Estimates for ideal, clean interfaces

estimated r2SCAN+rVV10 predicts that KYS2 (10-14) on a NaBr (100) substrate has a work of separation W_sep of 0.63 J m⁻².
estimated r2SCAN+rVV10 predicts that CuAu (101) on a PbBrF (001) substrate (remark: this method failed a lab check: work of separation) has a work of separation W_sep of 0.44 J m⁻².
estimated r2SCAN+rVV10 gives Pt2Si (101) on a Ru5Si3 (010) substrate a work of separation W_sep of 3.06 J m⁻².
estimated r2SCAN+rVV10 gives ScB12 (111) on a Tc (0001) substrate a work of separation W_sep of 6.09 J m⁻².